Surrogate-model predictions

1. beta-Ga2O3 (C2/m), Zn on Ga's site next to interstitial vanadium (V, which isn't a vacancy): ML-HSE06 hybrid DFT (remark: shallow levels aren't counted) transition level above valence band (+1/0) 3.65 eV
2. ferroelectric orthorhombic HfO2, Lu_Hf-Zr_Hf pair: ML-HSE06 (remark: shallow levels aren't counted) transition level above valence band (+1/0) 0.46 eV
3. alpha-Al2O3, Ta on the Al sublattice with the Ge_Al substitutional defect as its nearest neighbour: surrogate HSE06 (remark: shallow levels aren't counted) transition level for +1/0 relative to the VBM 5.23 eV
4. 4H-SiC, Ge_Si substitution beside Be substituting for C: ML-predicted HSE06 (remark: shallow levels aren't counted) transition level for -1/-2 relative to the VBM 1.66 eV
5. quartz-type GeO2, substitutional Sn on the Ge site and the Ge monovacancy side by side: estimated HSE06 (remark: shallow levels aren't counted) transition level above valence band (+1/0) 0.96 eV